Estimates, from a fitted model

For each compound: ML-estimated band-gap energy [eV]; ML-estimated shear modulus [GPa]; ML-estimated formation enthalpy [eV atom⁻¹]; ML-estimated ε_∞
NdCuSb0.08TeO0.92 2.05, 31.4, -1.9, 8.4
Gd₁.₉₈Eu₀.₀₂O₂S 4.63, 64, -3.6, 4.89
BaN2Ti 1.64, 49.1, -1.5, 7.0
Bi₀.₆Sb₇.₄Pb₉S₂₁ 1.37, 16.9, -0.40, 11.4
Tl3GeS3 1.95, 7.8, -0.43, 8.3
EuAgPS4 2.34, 17.2, -1.0, 5.4
La₀.₀₄Nd₀.₉₆FeO₃ 2.08, 82, -2.8, 5.4
YBi2FO4 2.69, 42.3, -2.4, 4.90
Si₂₈H₁₈N₂O₂ 1.64, 15.9, -0.10, 6.5
Mn2YGaS5 1.99, 29.9, -1.4, 6.7
Na₂IrO₂.₅₅Se₀.₄₅ (#12) 1.24, 36.0, -1.3, 5.0
Cs₂KYbCl₆ 3.88, 10.4, -2.5, 2.51
BiPSe₄ 1.27, 13.1, -0.21, 10.8
CuGa₀.₈₈In₀.₁₂Te₂ 1.26, 24.2, -0.36, 9.7
Li₂Al₂SiSe₆ 3.62, 18.0, -1.1, 4.99
SmDyO3 5.21, 73, -3.8, 4.11